# Learned estimates of DFT results for real and hypothetical materials (not first-principles results)

compound  symmetry  system  functional  VBM depth below vacuum [eV]
HfSiO4  Cmmm  (100) surface, from the bulk band edges  ML-HSE06  8.48
ZnWF$_{6}$(3-1-21) slab  R-3  from the bulk band edges  ML-r2SCAN+U  7.12
Na$_{4}$WO$_{5}$(001) slab  P-1  from the bulk band edges  ML-r2SCAN+U  4.13
Ca$_{3}$InP$_{3}$(001) slab  Pnma  from the bulk band edges  ML-HSE06  2.79
C$_{2}$O$_{2}$Cl$_{4}$(010) slab  P2$_{1}$/c  from the bulk band edges  ML-HSE06  8.31
Mg4TeSe3  R3m  (11-20) surface, from the bulk band edges  ML-HSE06  5.86
Na$_{3}$AlS$_{3}$(100) slab  P2$_{1}$/c  from the bulk band edges  ML-r2SCAN+rVV10  5.02
LaAgSeS  R-3m  (0001) surface, from the bulk band edges  ML-r2SCAN+rVV10  5.61
LaPdF$_{7}$(10-3) slab  P2$_{1}$/c  from the bulk band edges  ML-HSE06  10.45
SDU (Na$_{2}$U$_{2}$O$_{7}$)  P2$_{1}$/c  (100) surface plane, from the bulk band edges  ML-HSE06  5.75
Mg2FeNbO6  R3  (21-31) surface, from the bulk band edges  ML-HSE06  7.86
RaTiN2  P21/c  (20-1) surface, from the bulk band edges  ML-HSE06  2.72